At the ML-r²SCAN+rVV10 with HSE06 band edges level, a silicon-for-gallium substitution in beryllium indium gallium phosphide Be3In7GaP10 (space group P-1) (remark: further charges may be stable) shows a transition level above valence band (+1/0) of 1.78 eV.
At the ML-r²SCAN+rVV10 level, amorphous Zr–Sr–Ge–O (22.3 at.% Zr, 9.9 at.% Sr, 4.4 at.% Ge and 63.4 at.% O) (remark: a learned potential made the glass) shows a density of 4.98 g/cm³.
At the ML-r²SCAN level, the magnesium mercury telluride Mg3HgTe4 (space group P-43m) shows a mean lattice thermal conductivity with one isotope of each element at 300 K by the Boltzmann equation in r2SCAN of 2.50 W/(m K).
At the ML-r²SCAN+rVV10 level, amorphous Al–Y–La–O (16 at.% Al, 15.2 at.% Y, 8.8 at.% La and 60 at.% O) (remark: a learned potential made the glass) shows a Young's modulus of 106 GPa.
At the ML-HSE06 level, a lithium interstitial in LiInS2 (lithium indium disulfide) (space group R-3m) (remark: further charges may be stable) shows a transition level above valence band (+1/0) of 2.63 eV.
At the ML model of a dielectric-dependent hybrid + SOC level, the junction between KxAg1−xNbO3 (x = 0.5) and BaTiO3, strained to Ba0.5Pb0.5TiO3 (001) (remark: this method failed a lab check) shows an electron barrier from the first layer into the second of 0.42 eV.
At the ML-r²SCAN level, CaO2 (calcium dioxide) (space group C2/c) shows a static permittivity of 8.8.
According to ML-r²SCAN, the calcium bismuth tantalum oxide CaBiTaO6 (space group Pmm2) has an energy of formation of -2.36 eV per atom.
At the ML-r²SCAN+rVV10 level, Rh(001) on WC-ended W2C(110) (ζ-Fe2N structure) (remark: this method failed a lab check) shows a work of separation of 5.12 J/m².
At the ML-r²SCAN with HSE06 band edges level, NiSi2 on β-Ga2O3(100) (remark: this method failed a lab check) shows an electron barrier of 0.45 eV.
According to ML-r²SCAN, RbPO3BH3 (space group P2_1/c) has a shear modulus of 9.7 GPa.
According to ML-r²SCAN+U, a (11-1) slab of copper cobalt hafnium oxide Cu2CoHfO5 (space group C2/m) (from the bulk band edges) has an ionization potential of 5.55 eV.
At the ML-RPBE level, a N3Se4O2F(10-2) slab (space group P2_1/c) shows an adsorption energy of H by RPBE of 0.14 eV.
At the ML-r²SCAN level, BaRa2AlFe2O12 (space group P-1) shows a shear modulus of 23.7 GPa.
According to ML-r²SCAN on a learned potential's paths, B migration by the interstitial mechanism in AlFeB2 (space group Cmcm) (path: the easiest) has a migration barrier of 0.98 eV.
At the ML-r²SCAN level, a neutral aluminum-site vacancy in indium gallium aluminum oxide InGa2AlO6 (space group P2_1/c) (Al-rich conditions) shows a defect formation energy of 13.00 eV.
According to ML-r²SCAN+rVV10 with HSE06 band edges, Fm-3m ZrO2(111) on R-3m RbHoSe2(10-14), fit 3 (remark: 4f levels left out) has a valence offset (film less substrate) of -2.66 eV.
At the ML-r²SCAN+rVV10 level, the cesium mercury telluride Cs2HgTe2 (space group Ibam) shows a predicted band gap of 1.73 eV.
At the ML-r²SCAN with HSE06's shift level, amorphous N50Si50 oxide (remark: a learned potential made the glass; this method failed a lab check) shows a predicted Tauc gap of 4.78 eV.
According to ML-r²SCAN, a (111) slab of platinum phosphide Pt2P3 (space group Fddd) has a surface energy of 0.97 J/m².
At the ML-r²SCAN+rVV10 level, the sodium iridium selenide NaIrSe2 (space group P-3m1) shows a hole mass of 1.14 m_e.
According to ML-r²SCAN on a learned potential's paths, B migration by the vacancy mechanism in Pt4Si3B2 (space group P4/mmm) (path: the easiest) has a migration barrier of 1.50 eV.
At the ML-r²SCAN+rVV10 level, amorphous Sb17Se78S5 (remark: a learned potential made the glass) shows a density of 4.58 g/cm³.
According to ML-r²SCAN with HSE06 band edges, NbPd3 on an O-terminated diamond (110) substrate (remark: this method failed a lab check) has an electron barrier of 3.36 eV.
According to an ML model of a learned potential, amorphous Si–Sc–Y–O (22.4 at.% Si, 10.7 at.% Sc, 2.5 at.% Y and 64.5 at.% O) has a density of 2.82 g/cm³.
According to ML-PBEsol, SrHfZrOs3RhIn2 (space group Pmmn) has an energy of formation of -0.36 eV per atom.
According to ML-r²SCAN+rVV10, SmCoGa4 intermetallic (space group Cmcm) has an energy of formation of -0.50 eV per atom.
At the ML-r²SCAN level, Pt2Ge on an AlGaN2 (0001) substrate shows an interface energy of 1.09 J/m².
At the ML model of a dielectric-dependent hybrid + SOC level, β-Al0.5In0.5GaO3/β-Al1.5In0.25Ga0.25O3 on β-Al0.5Ga1.5O3(001) (remark: this method failed a lab check) shows a hole barrier from the first layer into the second of 0.57 eV.
According to ML-r²SCAN+rVV10, a HgCs2AsH6(100) slab (space group Fm-3m) has a surface energy of 0.19 J/m².
At the ML-r²SCAN+rVV10 level, the silver gallium titanium telluride AgGaTiTe3 (space group P4mm) shows a plasma frequency of 1.71 eV.
At the ML-r²SCAN+rVV10 level, a P6_3/mcm Zr5Si3 (10-10)/I-42d SiO2 (001) junction (remark: this method failed a lab check) shows a work of separation of 2.77 J/m².